Approximate values: calculated results with some random noise added.

The short answer is that the approximate HSE06+SOC hole barrier from the first layer into the second for InₓGa₁₋ₓAs (x = 0.8125)/In₀.₀₆₂₅Al₀.₅₆₂₅Ga₀.₃₇₅Sb, pseudomorphic on InAs(001) is about -0.21 eV.
The entry for a Σ9(221) grain boundary in Cu with C in hole 1 and O for its roomy atom and S for its tight atom records the approximate r²SCAN (Ansatz, on a learned potential's structure, mesh ang: 32) segregation energy per defect as about -0.9 eV.
The approximate HSE number for the transition level above valence band (0/-1) of a defect pair of Be at the Ga position and Fe at the Ga position (Be_Ga–Fe_Ga) in wurtzite GaN (P6₃mc) is 0.87 eV.
The predicted binding energy (positive if they attract) (between neutral defects) for a defect pair of substitutional Ga and an interstitial O atom (Ga_Ge–Oᵢ) in Ge-I, using approximate HSE, is 0.2 eV.
The approximate HSE functional places the metastable transition level below conduction band (-1/-2) for a defect pair of C at the O position and a missing O atom (C_O–V_O) in polar orthorhombic HfO₂ (Pca2₁) at 1.50 eV.
This section concerns Ca interstitial migration in θ-Al₂O₃ (charge state +2), whose upper bound on the migration barrier (within the (0 0 1) plane) in approximate r²SCAN is about 2.31 eV.
In the approximate r²SCAN description of Cl interstitial migration in zinc-blende InP (charge state +1), the migration barrier (in all three dimensions) is about 1.0 eV.
